Within ML-r2SCAN, orthorhombic Nb2Cu3O8 (P2_12_12, orthorhombic) is found to have a vibrational free energy (600 K) of -49 meV/atom. Within ML-r2SCAN, trigonal IrMg4O6 (P-31m, trigonal) is found to have a vibrational free energy (600 K) of -25 meV/atom. monoclinic Ba6TeSe5 (C2/m, monoclinic) was studied in ML-r2SCAN+rVV10, where its vibrational free energy (600 K) equals -240 meV/atom. Within ML-r2SCAN, FrNaF2 (P4/nmm) is found to have a vibrational free energy (600 K) of -176 meV/atom. La2U3O12 (Fddd) was studied in ML-r2SCAN, where its vibrational free energy (600 K) equals -77 meV/atom. Within ML-r2SCAN, tetragonal V2NiK2O7 (P4_2/mnm, tetragonal) is found to have a vibrational free energy (600 K) of -71 meV/atom. orthorhombic InYS3 (Pmna, orthorhombic) was studied in ML-r2SCAN+rVV10, where its vibrational free energy (600 K) equals -145 meV/atom. Within ML-r2SCAN+rVV10, TlAlGeS3 (P21/m) is found to have a vibrational free energy (600 K) of -154 meV/atom. Within ML-r2SCAN+U, triclinic TiInF6 (P-1, triclinic) is found to have a vibrational free energy (600 K) of -94 meV/atom. trigonal Mn2Na14O9 (P-3, trigonal) was studied in ML-r2SCAN+U, where its vibrational free energy (600 K) equals -90 meV/atom. Within ML-r2SCAN, orthorhombic WCs2O4 (Pnma, orthorhombic) is found to have a vibrational free energy (600 K) of -158 meV/atom. NaVN2 (Fd-3m) was studied in ML-r2SCAN, where its vibrational free energy (600 K) equals -38 meV/atom. Within ML-r2SCAN, NdSmGa2O6 (P21/m) is found to have a vibrational free energy (600 K) of -55 meV/atom. Within ML-r2SCAN+U, FeRuO4 (I41md) is found to have a vibrational free energy (600 K) of -28 meV/atom. Dy2Mn2O7 (Fd-3m) was studied in ML-r2SCAN, where its vibrational free energy (600 K) equals -37 meV/atom. NaLi2As (Fm-3m) was studied in ML-r2SCAN, where its vibrational free energy (600 K) equals -113 meV/atom. Within ML-r2SCAN+rVV10, monoclinic WTl2O6 (P2_1, monoclinic) is found to have a vibrational free energy (600 K) of -80 meV/atom. orthorhombic GaCd2AgO4 (Pmn2_1, orthorhombic) was studied in ML-r2SCAN+rVV10, where its vibrational free energy (600 K) equals -114 meV/atom. Within ML-r2SCAN, orthorhombic Ba5Te2Au3S3O2F5 (Cmme, orthorhombic) is found to have a vibrational free energy (600 K) of -169 meV/atom. Within ML-r2SCAN+rVV10, K2CO3 (I23) is found to have a vibrational free energy (600 K) of -64 meV/atom. Within ML-r2SCAN+U, CoIn2BiO6 (R3) is found to have a vibrational free energy (600 K) of -70 meV/atom. Within ML-r2SCAN+U, triclinic Co7MnB2H7O18 (P-1, triclinic) is found to have a vibrational free energy (600 K) of 52 meV/atom. triclinic RhS2O6F2 (P-1, triclinic) was studied in ML-r2SCAN, where its vibrational free energy (600 K) equals -17 meV/atom. Within ML-r2SCAN, hexagonal FeNa6S4 (P6_3mc, hexagonal) is found to have a vibrational free energy (600 K) of -150 meV/atom. Within ML-r2SCAN, cubic Ga4Pt13Y6 (Im-3m, cubic) is found to have a vibrational free energy (600 K) of -201 meV/atom. cubic LaGa3 (Pm-3m, cubic) was studied in ML-r2SCAN, where its vibrational free energy (600 K) equals -220 meV/atom. triclinic AlScSr2Te5 (P-1, triclinic) was studied in ML-r2SCAN, where its vibrational free energy (600 K) equals -217 meV/atom. Within ML-r2SCAN+rVV10, Rb2Ag2PaSe4 (C2/m) is found to have a vibrational free energy (600 K) of -240 meV/atom. orthorhombic CaScO4B (Pnma, orthorhombic) was studied in ML-r2SCAN, where its vibrational free energy (600 K) equals -8 meV/atom. Ag2SnTe3 (Imm2) was studied in ML-r2SCAN+rVV10, where its vibrational free energy (600 K) equals -256 meV/atom. hexagonal CaSeIn (P-62m, hexagonal) was studied in ML-r2SCAN, where its vibrational free energy (600 K) equals -211 meV/atom. monoclinic Ti2BaO5 (C2, monoclinic) was studied in ML-r2SCAN, where its vibrational free energy (600 K) equals -50 meV/atom.